## (001)-oriented AlMnBO5 surface [P4/nmm]
ML-r2SCAN+U+rVV10 results
ionization potential (IP): 7.6 eV

## CoZnO3 [Fmmm], (010) surface
ML-DFT (r2SCAN) results
ionization potential (IP): 6.2 eV

## IrAlO3 [R-3c], (10-14) surface
ML-DFT (r2SCAN) results
ionization potential (IP): 5.4 eV

## Cd3Al2O6 [R-3c], (10-11) surface
ML-DFT (r2SCAN) results
ionization potential (IP): 5.9 eV